Values estimated by a neural network for possibly hypothetical materials

[ML-r²SCAN] Mo2Nb5Ru (Pbam): color coordinate L* = 82.5
[ML-r²SCAN] In2NbPd9 (P4/mmm): color coordinate L* = 84.5
[ML-r²SCAN] Al2CuPd8 (C2/m): color coordinate L* = 81.7
[ML-r²SCAN] Au4Ge3La2Zn (P-1): color coordinate L* = 77.2
[ML-r²SCAN] Ge6Rh4Sr (I-42m): color coordinate L* = 77.0
[ML-r²SCAN] GaRu6Sr5 (Immm): color coordinate L* = 76.4
[ML-r²SCAN] Ca4AuS3 (P4/mmm): color coordinate L* = 45.5
[ML-r²SCAN] Nb3Au (Pm-3n): color coordinate L* = 84.0
[ML-r²SCAN] BCNiY (P4/nmm): color coordinate L* = 75.0
[ML-r²SCAN+rVV10] Ba6Zn2Mg (P-3): color coordinate L* = 78.8
[ML-r²SCAN] Ca2TaZnCu3As6 (C2221): color coordinate L* = 69.9
[ML-r²SCAN] Ga2NiSnSr (I-4m2): color coordinate L* = 78.0
[ML-r²SCAN] La3ThAl11Zn3Cu2 (P3m1): color coordinate L* = 83.0
[ML-r²SCAN] Ga3Hf6OTe2 (R-3m): color coordinate L* = 75.2
[ML-r²SCAN] HfZr5TaNb4Pd9 (P-4m2): color coordinate L* = 81.6
[ML-r²SCAN] Cu2NiPd2Pt3Sr (Cm): color coordinate L* = 81.5
[ML-r²SCAN] Al3IrNb2 (Cmmm): color coordinate L* = 78.8
[ML-r²SCAN] As7Ni12Rb2 (P-6): color coordinate L* = 77.2
[ML-r²SCAN] Al3Ru8Ta2Y (P21/m): color coordinate L* = 78.3
[ML-r²SCAN] BPt3SrZn (P6/mmm): color coordinate L* = 79.1
[ML-r²SCAN] GaNZr3 (Pm-3m): color coordinate L* = 76.6
[ML-r²SCAN+rVV10] Al2BrLa2 (P63/mmc): color coordinate L* = 72.9
[ML-r²SCAN] Cu3Sr2 (P4/mbm): color coordinate L* = 79.9
[ML-r²SCAN] nickel mononitride (Pm-3m): color coordinate L* = 81.4
[ML-r²SCAN] Cu10Hf2Si3Zn (R-3): color coordinate L* = 80.2
[ML-r²SCAN] Al3La2Zn2 (P-62m): color coordinate L* = 83.1
[ML-r²SCAN] AgLa2Pt3Si4 (P-4m2): color coordinate L* = 71.7
[ML-r²SCAN] Ba2Ru3 (Cmce): color coordinate L* = 78.2
[ML-r²SCAN] Ir2TiVY (I-4m2): color coordinate L* = 75.0
[ML-r²SCAN] Y2Si2AlSn3 (Pmmm): color coordinate L* = 85.6
[ML-r²SCAN] Ir2PtTi (P4/mmm): color coordinate L* = 84.0
[ML-r²SCAN+rVV10] HfTeS (R3m): color coordinate L* = 72.4